Within ML-DFT-r2SCAN, Tc and Sc on each other's sites in Sc3TcC4 (space group Immm) (charge: 0) is found to have an energy required to interchange two atoms on nearby lattice sites of 2.29 eV.